Machine-learning estimates for possibly hypothetical materials (not first-principles results):

| formula | method | remark | CBM of the film relative to the substrate [eV] |
|---|---|---|---|
| ZnSe(110) (F-43m) on top of Cu2ZnSiTe4(001) (I-42m) | ML-r2SCAN+rVV10 with HSE06 band edges | - | -0.04 |
| YVO4(100) (I41/amd) on top of B(01-12) (R-3m) | ML-r2SCAN+rVV10 with HSE06 band edges | - | -1.46 |
| CaI2(0001) (P-3m1) on top of PbTiO3(100) (Pm-3m) | ML-r2SCAN+rVV10 with HSE06 band edges | - | 0.82 |
| HfSiO4(110) (I41/amd) on top of BN(110) (F-43m) | ML-r2SCAN+rVV10 with HSE06 band edges | - | -0.85 |
| P-62m CaAgAs(10-10) on P4/nmm ThOTe(001) | ML-r2SCAN+rVV10 with HSE06 band edges | - | 0.44 |
| BaSnO3(100) (Pm-3m) on top of CaNb2O4(100) (Pbcm) | ML-r2SCAN+rVV10 with HSE06 band edges | - | -2.55 |
| Y2SiO5(20-1) (C2/c) on top of ZnS(10-10) (P63mc) [4H polytype], lattice match 3 | ML-r2SCAN+rVV10 with HSE06 band edges | - | 1.39 |
| P63mc GaN(0001)A on R-3m NaYS2(0001) | ML-r2SCAN+rVV10 with HSE06 band edges | - | 0.08 |
| InBr(010) (Cmcm) on top of BN(0001) (P63/mmc) | ML-r2SCAN+rVV10 with HSE06 band edges | - | -1.93 |
| GdScO3(110) (Pnma) on top of CuInSe2(110) (I-42d), lattice match 2 | ML-r2SCAN+rVV10 with HSE06 band edges | 4f levels left out | 3.31 |
| Rb2Se(111) (Fm-3m) on top of ZnSiN2(010) (Pna21) | ML-r2SCAN+rVV10 with HSE06 band edges | - | -0.92 |
| Fm-3m MgS(100) on Imm2 SrSi6N8(110) | ML-r2SCAN+rVV10 with HSE06 band edges | - | -0.76 |
| HfS2(0001) (P-3m1) on top of Bi2GeTe4(0001) (R-3m) | ML-r2SCAN+rVV10 with HSE06 band edges | - | 0.06 |
| AlF3(01-12) (R-3c) on top of TiO2(101) (I41/amd) | ML-r2SCAN+rVV10 with HSE06 band edges | - | 4.26 |
| NaHoS2(10-14) (R-3m) on top of Mg2Si(111) (Fm-3m) | ML-r2SCAN+rVV10 with HSE06 band edges | 4f levels left out | 0.05 |
| CdSiAs2(110) (I-42d) on top of ZnSnO3(11-20) (R3c) | ML-r2SCAN+rVV10 with HSE06 band edges | - | 0.89 |
| SrZrO3(110) (Pm-3m) on top of K2Se3(100) (Cmc21) | ML-r2SCAN+rVV10 with HSE06 band edges | - | 1.56 |
| Ca2SiO4(010) (Pnma) on top of HgCdTe2(100) (P-4m2) [zincblende (110)] | ML-r2SCAN+rVV10 with HSE06 band edges | - | 3.14 |
| BN(110) (F-43m) on top of Ca4P2O(001) (I4/mmm), lattice match 2 | ML-r2SCAN+rVV10 with HSE06 band edges | - | 0.80 |
| HoNiSb(110) (F-43m) on top of Ca2Nb2O7(110) (Fd-3m) | ML-r2SCAN+rVV10 with HSE06 band edges | 4f levels left out | 0.05 |
| PtP2(110) (Pa-3) on top of BiVO4(110) (C2/c) | ML-r2SCAN+rVV10 with HSE06 band edges | - | 0.29 |
| SrZrO3(100) (Pm-3m) on top of PbSe(100) (Fm-3m) | ML-r2SCAN+rVV10 with HSE06 band edges | - | 2.22 |
| SrN6(113) (Fddd) on top of SnO2(100) (P42/mnm), lattice match 2 | ML-r2SCAN+rVV10 with HSE06 band edges | - | 3.36 |
| R-3m RbHoS2(0001) on Pnma YScO3(110) | ML-r2SCAN+rVV10 with HSE06 band edges | 4f levels left out | -0.80 |
| P21/c SrNb2O6(010) on R3m BaTiO3(11-20) | ML-r2SCAN+rVV10 with HSE06 band edges | - | 0.41 |
| ZnF2(100) (P42/mnm) on top of InGaP2(001) (P-4m2) [zincblende (100)] | ML-r2SCAN+rVV10 with HSE06 band edges | - | -0.19 |
| Zn2SnO4(001) (Imma) [spinel (100)] on top of MoS2(0001) (P63/mmc) | ML-r2SCAN+rVV10 with HSE06 band edges | - | 0.76 |
| RuP2(010) (Pnnm) on top of Sr4As2O(001) (I4/mmm), lattice match 2 | ML-r2SCAN+rVV10 with HSE06 band edges | - | -0.94 |
| WSe2(0001) (P63/mmc) on top of TaON(100) (P21/c), lattice match 2 | ML-r2SCAN+rVV10 with HSE06 band edges | - | 0.75 |
| CuGaO2(11-20) (R-3m) on top of ZnO(10-10) (P63mc) | ML-r2SCAN+rVV10 with HSE06 band edges | - | 1.29 |
| I4/mmm BaO2(001) on I4/mcm RbN3(001) | ML-r2SCAN+rVV10 with HSE06 band edges | - | -0.81 |
| P42/mnm SnO2(100) on R-3m RbLaO2(10-14), fit 2 | ML-r2SCAN+rVV10 with HSE06 band edges | - | -4.30 |